These calculated values have been blurred a little, so none is exact.

With exchange and correlation described by approximate r2SCAN+rVV10 with HSE06 band edges, the ΔE_v (bottom layer relative to the top layer) for a vertical GeBi2Te4/PtSe2 heterostructure of monolayers (remark: this method failed a lab check: barrier for holes) is about -0.63 eV.
The table lists the approximate r²SCAN solute–vacancy pair binding energy (negative = repulsive) for the W–vacancy pair moving on the Au sublattice in Au as 0.14 eV.
The short answer is that the approximate dielectric-dependent hybrid + spin-orbit coupling ΔE_v (first layer relative to the second layer) for the interface of β-AlGaO3 with β-(Al0.25Ga0.75)2O3 grown on β-Ga2O3(−201) (remark: this method failed a lab check: barrier for holes) is about 0.26 eV.
Modelling O substituting for N complexed with Ti substituting for Al in AlN with approximate HSE06, one finds that the E_b for Fermi level at the conduction band minimum (positive = bound) is 0.4 eV.
The (8+/6+) transition level above the valence band that approximate PBE0 assigns to C substituting for O complexed with an O-site vacancy in ferroelectric orthorhombic HfO2 (remark: the host may rearrange around C_O–v_O(+8); C_O–v_O(+8) may not be converged; the host may rearrange around C_O–v_O(+6); C_O–v_O(+6) may not be converged) is about 1.96 eV.
Applied to As at a substitutional site complexed with Sn at a substitutional site in Si, approximate HSE06 gives the E_b for Fermi level at the conduction band minimum (positive = bound) as about 0.1 eV.
The approximate HSE06 functional places the E_b for neutral pair from neutral constituents (positive = bound) for B on Si's site next to C on Si's site in beta-Si3N4 (P63/m) at about 1.16 eV.
This section concerns F on O's site next to S on O's site in monoclinic HfO2 (P21/c) (remark: a level of F_O–S_O may be missing), whose E_b for F(O)^0 + S(O)^1- → (F(O)-S(O))^1- (positive = bound) in approximate PBE0 is 0.18 eV.
At the approximate r²SCAN level, the migration barrier E_m in the [1 0 0] direction for B(i) diffusion in orthorhombic NiSi (Pnma) is 0.9 eV.
Result for C substituting for Al complexed with an O interstitial in alpha-Al2O3, approximate HSE06 level, metastable (1+/0) donor level below the conduction band: 5.2 eV.
In the approximate r²SCAN description of N substituting for Se complexed with H at an interstitial site in ZnSe, the E_b for N(Se)^1- + H(i)^1+ → (N(Se)-H(i))^0 (positive = bound) is 2.3 eV.
For a system consisting of Si at a substitutional site complexed with Sn at a substitutional site in cubic diamond (C), the approximate r²SCAN lowest energy found at a separation of 2.52 Å relative to the nearest-neighbor pair (charge state 0) is about -3.68 eV.
The metastable (3+/2+) triple donor level below the conduction band that approximate HSE06 assigns to C substituting for O complexed with Zn substituting for Ga in β-Ga2O3 is about 0.99 eV.
Approximate HSE06 puts the E_b for neutral pair from neutral constituents (positive = bound) for Mg substituting for In complexed with F at an interstitial site in bixbyite In2O3 (Ia-3) (remark: Mg_In–F_i(0) can rearrange into a lower defect; Mg_In–F_i can rearrange into a lower defect; F_i can rearrange into a lower defect) at about 0.09 eV.
With exchange and correlation described by approximate r2SCAN+rVV10, the interface separation energy for AuSn (10-11) [P6_3/mmc] on a HfN (100) [Fm-3m] substrate is about 1.53 J/m².
For InP (100) [F-43m] on a Cu2ZnSiTe4 (001) [I-42m] substrate, the approximate r2SCAN+rVV10 interface separation energy is about 0.8 J/m².
For reference, the approximate r2SCAN+rVV10 work of adhesion W_adh for rigid separation for 1L antimonene contacted by Ir (111) is about 1.75 J/m².
For Br(i) diffusion in GaAs (1- charge state), the migration barrier in all three dimensions expected from approximate HSE06 is 0.37 eV.
